Estimates, from a fitted model

V2Se9? ML-estimated hardness H is 1.4 GPa.
Ti0.75Sn0.25O2? ML-estimated hardness H is 5.5 GPa.